At the ML-r²SCAN level, Cu3Ir2W5 in P-3 shows a net magnetic moment μ of 0.00 μB per atom.